ML estimates for materials that may not exist (not first-principles results)

We ran ML-r2SCAN on TbZn2 (Imma) and found that its bulk modulus K is 74 GPa.